# Properties predicted by machine learning for possibly hypothetical materials

With ML-DFT (r2SCAN), we obtain for monoclinic La6YIn2 in C2/m, no. 12 a free-carrier plasma frequency of 2.36 eV.